Machine-learning estimates, not calculations

Ca$_{3}$AsN(100) with an YGe(111) overlayer by ML-estimated r²SCAN+rVV10 (remark: this method failed a lab check: work of separation) → separation work 1 J m⁻²
Co$_{2}$MnSi(110) with an In(110) overlayer by ML-estimated r²SCAN+rVV10 → separation work 2.2 J m⁻²